Estimates from a network trained on simulations for materials that may not exist (not simulated directly)

ML-DFT-r2SCAN run on WAl2 in I4/mmm, (001) surface finished: r2SCAN-calculated adsorption energy E_ads for HCOO = -2.89 eV
ML-r2SCAN+U+rVV10 run on TlSrVO₅ in C2/c finished: E_f = -2.25 eV/atom
ML-DFT-HSE06 run on Ba₃TiS₅ in I4/mcm, fluorine substituting for sulfur (remark: further charges may be stable) finished: (1+/0) thermodynamic transition level above the valence band edge = 2.13 eV
ML-DFT-r2SCAN run on amorphous Mg36Si33La31 oxynitride with 26% N (remark: a learned potential made the glass) finished: predicted electronic gap counting tail states = 2.97 eV
ML-DFT-r2SCAN run on Nb₁₁.₉Si₁₁.₉Mg₅.₃Zr₄O₆₆.₉ glass (remark: a learned potential made the glass) finished: static dielectric constant = 11.7
ML-r2SCAN+rVV10 run on Cs₂AgVSe₄ in Fddd finished: m_h = 1.52 m_0
ML-DFT-r2SCAN run on Si₁₃Al₁₂.₃Ta₁₁.₉O₃₉.₅N₂₃.₂ glass (remark: a learned potential made the glass) finished: formation energy per atom (ΔE_f) = -2.21 eV/atom
ML-r2SCAN+rVV10 run on Fm-3m LiBr(100) on a Fm-3m RbCl(100) substrate (remark: this method failed a lab check) finished: separation work = 0.24 J/m²
ML-r2SCAN+rVV10 run on ZrTe₂/single-layer BiOCl junction finished: work of separation without relaxation = 0.21 J/m²
an ML model of the study of a defect (r2SCAN+rVV10, against HSE06's band edges) run on Sb₂CS₂ in C2/m, interstitial oxygen atom (remark: further charges may be stable) finished: formation energy of the defect with the Fermi level at mid-gap, under growth conditions that favour it = 1.45 eV
ML-r2SCAN with HSE06 band edges run on YGa₆/AlGaN₂(10-10) metal-semiconductor junction (remark: this method failed a lab check) finished: electron injection barrier = 1.69 eV
ML-DFT-r2SCAN run on Zr in P63/mmc, dilute S solute finished: impurity solution energy relative to its pure element = -1.31 eV
ML-DFT-r2SCAN run on Sc4Pt2PdGa in R-3m finished: predicted energy gap = 0.00 eV
ML-r2SCAN with HSE06 band edges run on YCu₅/AlN(0001) metal-semiconductor junction (remark: this method failed a lab check) finished: electron injection barrier = 2.77 eV
an ML model of the study of adsorption in HSE06+D4 (starting from r2SCAN+rVV10's structures) run on BaThAl in R-3m, (10-11)-oriented surface finished: E_ads of CO (HSE06+D4) = -2.25 eV
ML-DFT-r2SCAN run on BaSr₈Ge₂O₁₃ in R3c finished: effective mass of electrons = 0.43 m_0
ML-DFT-r2SCAN run on Ca₃PbO₄ in Cmmm finished: optical permittivity ε_opt = 4.61
ML-HSEsol run on HfTiVGaO₈ in P6₃/m finished: predicted energy gap = 4.04 eV
an ML model of a dielectric-dependent hybrid+SOC run on La₀.₅Y₀.₅Al₀.₅In₀.₅O₃/NaNbO₃ heterostructure, coherently strained to (001)-oriented SrTiO₃ (remark: this method failed a lab check) finished: valence band step from NaNbO₃ to La₀.₅Y₀.₅Al₀.₅In₀.₅O₃ = -0.10 eV
ML-DFT-r2SCAN run on ZrTa₂Ti₅Mn₇Nb in R3 finished: E_f = -0.04 eV/atom
ML-DFT-r2SCAN run on OPd₂Zn₃ in R-3m finished: predicted energy gap = 0.00 eV
ML-DFT-r2SCAN run on Sc₁₂Ni₆Mg in Im-3, (310)-oriented surface finished: surface formation energy = 1.44 J/m²
ML-DFT-r2SCAN run on Ba₂Yb(BO₃)₂F in P2₁/m, (101)-oriented surface, from the bulk band edges finished: ionisation energy = 4.78 eV
ML-DFT-r2SCAN run on CuZr₃C₂ in P6₃/mmc finished: bulk modulus = 150 GPa
ML-r2SCAN with HSE06's shift run on Ti₁₉.₈Te₈.₃Pb₇.₉O₆₄ glass (remark: a learned potential made the glass; this method failed a lab check) finished: predicted Tauc gap energy E_T = 3.63 eV
ML-DFT-r2SCAN run on Rb4Li7MgSn4 in P-43m finished: predicted energy gap = 0.00 eV
ML-DFT-r2SCAN run on fcc gallium, isolated Te impurity finished: impurity solution energy relative to its pure element = 0.95 eV
ML-r2SCAN+rVV10 run on Si₁₄H₁₈Br₂N₂Pd in P-1 finished: m_h = 4.0 m_0
ML-r2SCAN+rVV10 run on Zr₁₉.₈Y₁₀.₁La₆.₁O₆₄ glass (remark: a learned potential made the glass) finished: formation energy per atom (E_form) = -3.76 eV/atom
ML-r2SCAN+rVV10 run on C₂₂H₃₄Rb₂N₂ in P-1 finished: predicted energy gap = 2.87 eV
ML-r2SCAN+rVV10 with HSE06 band edges run on R-3m RbYS₂(0001)/Pnma GeS(001) finished: valence band step from GeS to RbYS₂ = 0.99 eV
ML-r2SCAN+rVV10 with HSE06 band edges run on Fm-3m Rb₂PbCl₆(110)/I-42d CuInS₂(101) finished: valence band step from CuInS₂ to Rb₂PbCl₆ = -1.68 eV